ML-r2SCAN+rVV10 gives the (10$\bar{1}$) Zn$_{3}$Be$_{2}$S$_{5}$ surface (space group Cm, monoclinic) an ionization potential of 6.51 eV.
ML-r²SCAN gives the (20-1) surface of K2LaAcO4 (space group P2/m) an ionization potential of 3.31 eV.